Predictions of a model fitted to DFT for known or invented materials

- Nb6ZnC3Sb2 (space group #63): ML-r²SCAN (remark: without LO-TO splitting) highest zone-center phonon frequency 652 cm⁻¹
- Fr4AmO5 (space group C2): ML-r²SCAN (remark: without LO-TO splitting) highest zone-center phonon frequency 593 cm⁻¹